## Lu2Ge2O7 in Fd-3m, no. 227, vacancy-mediated Lu self-diffusion, ion charge: 3, path: the easiest
ML-r2SCAN on a learned potential's paths results
activation barrier for hopping: 2.75 eV

## LiNbO3 in R3c, no. 161, vacancy-mediated Li self-diffusion, ion charge: 1, path: the easiest
ML-r2SCAN on a learned potential's paths results
activation barrier for hopping: 1.25 eV

## Pt5Au10S12 in P-4n2, no. 118, Pt diffusing interstitially, path: the easiest
ML-r2SCAN on a learned potential's paths results
activation barrier for hopping: 0.87 eV

## NiPd2B in Pmma, no. 51, vacancy-mediated Pd self-diffusion, path: the easiest
ML-r2SCAN on a learned potential's paths results
activation barrier for hopping: 1.04 eV